Surrogate-model predictions

When a Zn-on-Ga substitution paired with a Cl interstitial in β-gallium oxide is calculated with surrogate hybrid DFT (HSE06), the E_bind for Fermi level in the middle of the gap (isolated defects minus complex) is 0.95 eV.

When Be on a lattice site paired with a Co interstitial in carbon (#227) is calculated with ML-hybrid DFT (HSE06), the E_bind for Be_{C}⁰ + Coᵢ⁺ ⇌ (Be_{C}–Coᵢ)⁺ (isolated defects minus complex) is 2.59 eV.